Estimated by a model fitted to DFT

* TlCl(110) (Pm-3m) with a LaTaO4(100) (P2_1/c) overlayer: ML-r2SCAN+rVV10 work of separation 0.9 J/m2
* K3As(0001) (P6_3/mmc) with an Al6Ge5(10-11) (R-3c) overlayer: ML-r2SCAN+rVV10 work of separation 1 J/m2
* P4/mbm Mo3B2(201) on I-42m Cu2ZnGeS4(110): ML-r2SCAN+rVV10 (remark: this method failed a lab check: work of separation) work of separation 1.8 J/m2
* Gd3BiO3(100) (C2/m) with a Cs(100) (Im-3m) overlayer: ML-r2SCAN+rVV10 (remark: this method failed a lab check: work of separation) work of separation 1.1 J/m2